Machine-learning estimates, not calculations

baddeleyite (zirconium dioxide), lanthanum substituting for zirconium next to silicon substituting for oxygen by surrogate HSE06 -> Eb ((La_Zr-Si_O)⁰ formed from La_Zr¹⁻ + Si_O¹⁺, positive = bound) 0.9 eV
4H-silicon carbide, fluorine substituting for silicon next to titanium substituting for carbon by ML-predicted HSE06 (remark: shallow levels aren't counted) -> (1+/0) charge transition level above the VBM 1.66 eV